Approximate values: calculated results with some random noise added.

The value we adopt for the approximate r²SCAN+rVV10 with HSE06 band edges conduction band offset (MgAl2S4 relative to Sb2Te3) of MgAl2S4 on Sb2Te3 is about 1.56 eV.
[approximate r²SCAN+rVV10 with HSE06 band edges] The conduction band offset (ZrNCl relative to SbI3) for ZrNCl on SbI3 is -0.86 eV.
In the approximate r²SCAN+rVV10 with HSE06 band edges description of a vertical ZrNBr/BiITe heterostructure of monolayers, the conduction band offset (ZrNBr relative to BiITe) is -0.01 eV.
Modelling CdI2 on GaSe with approximate r²SCAN+rVV10 with HSE06 band edges, one finds that the conduction band offset (CdI2 relative to GaSe) is about -0.14 eV.
Turning to a vertical HfSe2/WTeS heterostructure of monolayers, the approximate r²SCAN+rVV10 with HSE06 band edges conduction band offset (HfSe2 relative to WTeS) amounts to about -0.22 eV.
The approximate r²SCAN+rVV10 with HSE06 band edges result for the conduction band offset (PtSe2 relative to Sb2Te3) of a vertical PtSe2/Sb2Te3 heterostructure of monolayers is 0.6 eV.
In this work, the conduction band offset (SrFI relative to PtS2) for SrFI on PtS2 at the approximate r²SCAN+rVV10 with HSE06 band edges level is 2.9 eV.
For a system consisting of a vertical HgI2/GeBi2Te4 heterostructure of monolayers, the approximate r²SCAN+rVV10 with HSE06 band edges conduction band offset (HgI2 relative to GeBi2Te4) is 1.01 eV.
Based on approximate r²SCAN+rVV10 with HSE06 band edges, the conduction band offset (GaSe relative to PdSe2) for a vertical GaSe/PdSe2 heterostructure of monolayers is estimated at about -0.1 eV.
We consider a vertical WSeTe/BiTeI heterostructure of monolayers (remark: unreliable, as it has next to no gap), for which the approximate r²SCAN+rVV10 with HSE06 band edges conduction band offset (WSeTe relative to BiTeI) is 2.1 eV.
The approximate r²SCAN+rVV10 with HSE06 band edges value of the conduction band offset (Mg(OH)2 relative to ZrSSe) for a vertical Mg(OH)2/ZrSSe heterostructure of monolayers (remark: unreliable, as it has next to no gap) is 3.71 eV.
For a vertical HfSe3/phosphorene heterostructure of monolayers, we find the approximate r²SCAN+rVV10 with HSE06 band edges conduction band offset (HfSe3 relative to phosphorene) to be -0.85 eV.
For a vertical WTe2/PtTeSe heterostructure of monolayers, the conduction band offset (WTe2 relative to PtTeSe) at the approximate r²SCAN+rVV10 with HSE06 band edges level of theory is about 0.59 eV.
